A fitted model's guesses for possibly hypothetical materials.

With ML-r2SCAN meta-GGA, we obtain for tetragonal Tl<sub>2</sub>Cu<sub>2</sub>TiS<sub>4</sub> (thallium copper titanium sulfide) (space group P4<sub>2</sub>/mcm) a lattice vibrational free energy at 600 K of -195 meV per atom. With ML-r2SCAN meta-GGA, we obtain for Bi2PdO4 (space group P4/ncc) a lattice vibrational free energy at 600 K of -97 meV per atom. Calculations on monoclinic Na<sub>2</sub>La<sub>2</sub>B<sub>2</sub>TeO<sub>10</sub> (space group P2<sub>1</sub>/c) with ML-r2SCAN meta-GGA yield a lattice vibrational free energy at 600 K of -35 meV per atom. With ML-r2SCAN+rVV10, we obtain for tetragonal CdBeSiS<sub>4</sub> (space group I-4) a lattice vibrational free energy at 600 K of -86 meV per atom. Calculations on Y2VO4(AsO4) (space group I-4m2) with ML-r2SCAN meta-GGA yield a lattice vibrational free energy at 600 K of -36 meV per atom. Calculations on cubic BaZr<sub>3</sub>O<sub>4</sub>F<sub>6</sub> (space group Fm-3m) with ML-r2SCAN meta-GGA yield a lattice vibrational free energy at 600 K of -58 meV per atom. Calculations on Bi2(TeO4)3 (space group Cmm2) with ML-r2SCAN meta-GGA yield a lattice vibrational free energy at 600 K of -54 meV per atom. With ML-r2SCAN+rVV10, we obtain for La3MnInS7 (space group P63) a lattice vibrational free energy at 600 K of -153 meV per atom. With ML-r2SCAN meta-GGA, we obtain for orthorhombic gadolinium sesquisulfide (Gd<sub>2</sub>S<sub>3</sub>) (space group Pnma) a lattice vibrational free energy at 600 K of -146 meV per atom. Calculations on monoclinic AgScSeO (space group Cm) with ML-r2SCAN meta-GGA yield a lattice vibrational free energy at 600 K of -145 meV per atom. Calculations on rhombohedral CsAgF<sub>6</sub> (cesium silver fluoride) (space group R-3) with ML-r2SCAN meta-GGA yield a lattice vibrational free energy at 600 K of -136 meV per atom. With ML-r2SCAN meta-GGA, we obtain for tetragonal Ag<sub>2</sub>BeGeS<sub>4</sub> (space group I-42m) a lattice vibrational free energy at 600 K of -134 meV per atom.